Surrogate-model predictions

At the estimated r2SCAN+rVV10 level, YP(100) [Fm3̄m] on top of BaSnO₃(100) [Pm3̄m] (remark: this method failed a lab check: work of separation) shows an ideal work of separation of 2.1 J/m^2.
At the estimated r2SCAN+rVV10 level, ZrSiO₄(110) [I4₁/amd] on top of NaI(100) [Fm3̄m] shows an ideal work of separation of 0.32 J/m^2.
According to estimated r2SCAN+rVV10, I41/amd Sn(110) on Pmmm KAuO2(011) (remark: this method failed a lab check: work of separation) has an ideal work of separation of 0.62 J/m^2.
According to estimated r2SCAN+rVV10, P21/m Pt6Si5(001) on P63/mmc Cd(0001) has an ideal work of separation of 1.97 J/m^2.
At the estimated r2SCAN+rVV10 level, the Ru(0001)/tetragonal zirconia-type HfO₂(101) interface (remark: this method failed a lab check: a work of adhesion's change between two substrates) shows an ideal work of separation of 1.68 J/m^2.
At the estimated r2SCAN+rVV10 level, P42/mnm IrO2(100) on P-3m1 CaMg2As2(0001) (remark: this method failed a lab check: work of separation) shows an ideal work of separation of 1.55 J/m^2.
According to estimated r2SCAN+rVV10, Pm-3m AuZn(100) on Pm-3m TbHg(111) has an ideal work of separation of 2.64 J/m^2.
At the estimated r2SCAN+rVV10 level, ZrMo₂(111) [Fd3̄m] on top of TiIr₃(111) [Pm3̄m] shows an ideal work of separation of 5.87 J/m^2.
According to estimated r2SCAN+rVV10, SrRuO₃(100) [Pnma] on top of Au(111) [Fm3̄m] has an ideal work of separation of 1.12 J/m^2.
At the estimated r2SCAN+rVV10 level, P-31c Ti6O(0001) on C2/m Y2Si2O7(010) (remark: this method failed a lab check: work of separation) shows an ideal work of separation of 1.78 J/m^2.
According to estimated r2SCAN+rVV10, the Pt(111)/polar orthorhombic hafnia-type HfO₂(110) interface (remark: this method failed a lab check: a work of adhesion's change between two substrates) has an ideal work of separation of 1.7 J/m^2.
At the estimated r2SCAN+rVV10 level, Nb₄AlC₃(0001) [P6₃/mmc] on top of BaAg₅(112̄1) [P6/mmm] shows an ideal work of separation of 2.57 J/m^2.
At the estimated r2SCAN+rVV10 level, Ba₅Sb₄(100) [Cmce] on top of BaSe(100) [Fm3̄m] shows an ideal work of separation of 0.49 J/m^2.
At the estimated r2SCAN+rVV10 level, RuO₂(101) [P4₂/mnm] on top of PdGe(101) [Pnma] shows an ideal work of separation of 1.78 J/m^2.
At the estimated r2SCAN+rVV10 level, Li(100) [Im3̄m] on top of Pt(100) [Fm3̄m] shows an ideal work of separation of 4.03 J/m^2.
At the estimated r2SCAN+rVV10 level, Tc(0001) [P6₃/mmc] on top of ThIr₅(0001) [P6/mmm] shows an ideal work of separation of 5.7 J/m^2.